Estimates, from a fitted model

# ML-estimated static permittivity; ML-estimated fundamental gap [eV]
Ba7SrTi8Mo2O30, 58 3.2
Pb0.38Cd0.62Cl2, 13.6 4.6
Ca4ErB3S10, 10.8 3.1
Sr3LaSb3O12, 14.8 4.3
Ba4Ca2CdGe5O17, 10.3 4.5
Fe0.8Co0.2O, 17.5 2.1
Y3Sr6Cu4Ag3O16, 16.7 1.6
Ni0.481Fe2.514S0.4O3.6, 13.6 1.5
CsBr3, 5.8 2.5
ErTiIrO6, 22.8 0.59
PdSe1.99S0.01 (space group Pbca), 18.0 0.55
NiSiF6, 4.51 6.0
Sr2TiGe2O8 (space group P4bm), 19.9 4.4
TaI3, 7.3 0.56
Cs0.8K0.2F, 8.1 9.6
Na2NiGe2O6, 7.6 3.7